# A fitted model's guesses for materials that may not exist (not calculations)

monoclinic Ca2In12GaIrRh5 in P2/m was studied in ML-r²SCAN, where its predicted bandgap equals 0.00 eV.

Within ML-HSE06, Li at an interstitial site (Li(i)) in monoclinic CsOH·3H2O in P21/c (remark: further charges may be stable) is found to have an ε(+/0) − E_v of 6.43 eV.

Within ML-r²SCAN, triclinic YSiO3 in P-1 is found to have a formation energy per atom of -3.31 eV atom⁻¹.

Within ML-r2SCAN+rVV10 with HSE06 band edges, the TaB2(10-12) [P6/mmm]/AlGaN2(100) [Pmc21] [wurtzite (11-20)] interface, lattice match 2 (remark: this method failed a lab check) is found to have a Schottky barrier height for electrons of 1.72 eV.